To the reader: each result here is what a machine-learned model estimates the named functional would give, not a calculation or measurement. Some random noise has been added.

Going by surrogate HSE, the neutral-interstitial binding energy for diamond-cubic Ge (Fd3̄m) containing an extra Fe atom between lattice sites attached to a vacancy decorated with four Ga on adjacent substitutional sites should be about 2.4 eV.
Within surrogate HSE, the attachment energy (one extra neutral interstitial joining a neutral cluster, positive if bound) for Si-I containing an interstitial vanadium atom attached to a vacancy decorated with three In on adjacent substitutional sites comes to 1.9 eV.
Estimated binding energy (positive if they attract) (between neutral defects) for Cd on Si's site next to interstitial Na in zinc-blende SiGe (F-43m, an ordered alloy) (surrogate HSE): 1.6 eV.
Result for the Mn–F complex (Mn_Si–F_i) in zinc-blende SiGe (F-43m, No. 216, ordered alloy), surrogate HSE level, complex binding energy (neutral pair from neutral constituents, positive if bound): about 1.34 eV.
Property: interstitial trapping energy (energy before capture minus energy after, neutral charge states throughout); system: interstitial Cl held at a vacancy with one C on neighbouring lattice sites in silicon (Si); surrogate HSE value: 4.5 eV.
